ML estimates for possibly hypothetical materials:

We ran ML-r2SCAN, quasi-harmonic to first order on AlRuY3 (space group Pm-3m) and found that its mean linear thermal expansion at 300 K by r2SCAN is 9.1 10⁻⁶/K.

When BaCa11Ni4Os8 (space group Amm2) is calculated with ML-r2SCAN, quasi-harmonic to first order, the mean linear thermal expansion at 300 K by r2SCAN is 11.3 10⁻⁶/K.

When LaMn5 (space group P6/mmm) is calculated with ML-r2SCAN, quasi-harmonic to first order, the mean linear thermal expansion at 300 K by r2SCAN is 16.3 10⁻⁶/K.

When GaN5Sr (space group F-43m) is calculated with ML-r2SCAN, quasi-harmonic to first order, the mean linear thermal expansion at 300 K by r2SCAN is 17.3 10⁻⁶/K.